Please note that all values here are machine-learned estimates of the indicated method's results, not actual calculations or measurements. Some random noise has been added.

What does ML-DFT-r2SCAN give for the relaxed separation work of In(101) on TiSi(210) with 9.6e14 atoms/cm² of H trapped beneath the film (remark: not checked against measurements)? 0.5 J m-2.
For a film of NiAl(110) on VSi-terminated V$_{3}$Si(001) with 5.4 atoms/nm² of N at the interface (remark: this method has passed no lab check, and failed one on pairs that react), the relaxed separation work (lower of the values for leaving the impurity on the film or on the substrate) at the ML-r2SCAN+rVV10 level of theory is 3.0 J m-2.
The ML-DFT-r2SCAN value of the relaxed adhesion energy (work per area to split the interface, minimized over which surface keeps the impurity) for Mg(0001) deposited over 11.5 atoms/nm² of S on ZrC(001) (remark: not checked against measurements) is about 0.7 J m-2.
What does ML-DFT-r2SCAN give for the relaxed interfacial work of separation of a film of Sb(0001) on Nb-terminated NbB$_{2}$(0001) with a sheet density of 2.8e14 O atoms per cm² at the interface (remark: not checked against measurements)? 1.04 J m-2.
Applied to an overlayer of Sn(100) on Mo$_{2}$N(100) with B at an areal density of 7.9 nm^-2 at the buried interface (remark: this method has passed no lab check, and failed one on pairs that react), ML-r2SCAN+rVV10 gives the relaxed work of separation (cost per unit area of detaching the film, with the impurity on the more favourable face) as 1.7 J m-2.
Within the ML-DFT-r2SCAN approximation, the relaxed work of separation for a film of Au(111) on BaO-terminated BaZrO$_{3}$(001) with Al at an areal density of 5.1 nm^-2 at the interface (remark: not checked against measurements) takes the value 1.5 J m-2.
Next is the interface between Pd(001) and Y$_{2}$O$_{3}$(110) containing 10.1 atoms of Mg per square nanometre (remark: not checked against measurements), where ML-DFT-r2SCAN puts the interfacial work of separation (both surfaces relaxed, impurity retained by the one that binds it more strongly) at 1.6 J m-2.
[ML-DFT-r2SCAN] The relaxed interfacial work of separation for the Pt(001)/NaTaO$_{3}$(120) interface after the addition of an amount of Cl equivalent to 1/2 ML (remark: not checked against measurements) is about 0.1 J m-2.
The ML-r2SCAN+rVV10 prediction for the relaxed film-substrate work of separation of the Mo(110)/tetragonal zirconia-type ZrO$_{2}$(101) interface with 2.9 atoms of C per square nanometre (remark: this method failed a lab check: a work of adhesion's change between two substrates) is 1.76 J m-2.
